Output of a DFT surrogate.

crystal; symmetry; theory; result
Hf3Zn2; R-3m, No. 166; ML-r2SCAN; unscreened plasma energy of free electrons 3.39 eV
Rb2SnS3; P-1; ML-DD-r²SCANH with spin-orbit coupling; excess of the least direct gap over the band gap by DD-r2SCANH 0.009 eV